Machine-learned estimates follow: all values approximate what the named method would give, and none is a calculation or measurement. Some random noise has been added.

For an interface between Er₅Si₃ and Si(111) containing the Cl_i defect (remark: an idealized interface), ML-DFT-r2SCAN gives the energy of segregation (dopant at the optimal interface site minus dopant in the semiconductor) as about -7.0 eV.
If you need the interface segregation energy (lowest-energy interface site minus semiconductor bulk site) for the niobium interstitial at the CuAl/Si(001) interface (remark: an idealized interface), ML-DFT-r2SCAN gives -1.6 eV.
For a single sulfur atom replacing Si where Y₂O₃ meets SiGe(001) (remark: an idealized interface; a learned potential made the glass), the segregation energy per dopant atom at the ML-DFT-r2SCAN level of theory is about -2.10 eV.
The short answer is that the ML-DFT-r2SCAN interface segregation energy for carbon on the Si sublattice at an interface site in the Pd₅In₃ (relaxed from COD 1539292)/Si(111) stack (remark: an idealized interface) is about -0.1 eV.
When the Y/Ge(001) heterointerface hosting one gold atom in an interstitial position (remark: an idealized interface) is treated with ML-DFT-r2SCAN, the solute segregation energy (energy with the dopant at its preferred interface site less that with it in the semiconductor) is -3.0 eV.
The short answer is that the ML-DFT-r2SCAN best-site segregation energy for one gallium atom in place of a host Si atom sitting between the Rh₂Ge film and the Si(001) surface (remark: an idealized interface) is -0.5 eV.
Here the interfacial segregation energy for substitutional indium at the junction of Hf₃Si₂ (U3Si2 type) and Si(001) (remark: an idealized interface) is given by ML-DFT-r2SCAN as about -1.2 eV.
When the Sn_Si substitutional defect placed at the Bi-on-Si(111) interface (remark: an idealized interface) is treated with ML-DFT-r2SCAN, the dopant segregation energy (best interface site relative to the semiconductor interior, negative if the interface is preferred) is -0.5 eV.
In the case of an interstitial nickel atom in the interfacial region of Mo₃Ga/Si(001) (remark: an idealized interface), the segregation energy (energy change on moving the dopant from inside the semiconductor to its most stable interface site) from ML-DFT-r2SCAN is -2.2 eV.
Here the dopant segregation energy (positive if the dopant prefers the semiconductor interior to every interface site) for the WNi₄/Ge(111) heterointerface hosting an extra cobalt atom between lattice sites (remark: an idealized interface) is given by ML-DFT-r2SCAN as -1.7 eV.
Method: ML-DFT-r2SCAN; property: best-site segregation energy (interface minus semiconductor interior); structure: the Nb_i defect placed at the Hf₅Ge₃ (Mn5Si3 type)-on-Si(001) interface (remark: an idealized interface); value: about -3.8 eV.
Next is a single ruthenium interstitial located at the Si(001)/TiSe boundary (remark: an idealized interface), where ML-DFT-r2SCAN puts the segregation energy (final minus initial energy as the dopant leaves the semiconductor interior for the best interface site) at -1.46 eV.
Evaluating the bulk-to-interface transfer energy (dopant energy at the best interface site minus that in the semiconductor) for bismuth on the Si sublattice placed at the Ho₂Si₂O₇-on-Si(001) interface (remark: an idealized interface; a learned potential made the glass) with ML-DFT-r2SCAN gives -1.1 eV.
This section concerns the magnesium-on-Si substitution at the interface of YGe on Si(111) (remark: an idealized interface), whose interface segregation energy (lowest-energy interface site minus semiconductor bulk site) in ML-DFT-r2SCAN is -2.5 eV.
Based on ML-DFT-r2SCAN, the best-site segregation energy (interface minus semiconductor interior) for selenium occupying one Si site at the LaGe (relaxed from COD 7222537)/Si(001) interface (remark: an idealized interface) is estimated at about -3.5 eV.
Density functional theory with ML-DFT-r2SCAN puts the segregation energy (negative when the best interface site is more stable than a site inside the semiconductor) for the palladium interstitial at the junction of ScTaO₄ and SiGe(001) (remark: an idealized interface; a learned potential made the glass) at about -1.4 eV.
What does ML-DFT-r2SCAN give for the solute segregation energy (energy with the dopant at its preferred interface site less that with it in the semiconductor) of the Ti₃Pt₅/Si(111) interface with an interstitial hydrogen atom (remark: an idealized interface)? -0.58 eV.
